# Learned estimates of DFT results for known or invented materials (not simulated directly)

Calculations on trigonal Fe2AlSe4 (space group P-3m1) with ML-r2SCAN yield a mean atomic volume of 22.7 Å³/atom.
With ML-r²SCAN+rVV10, we obtain for a-Hf29.4Lu4.8O65.9 (remark: a learned potential made the glass) an average cation CN of 6.39.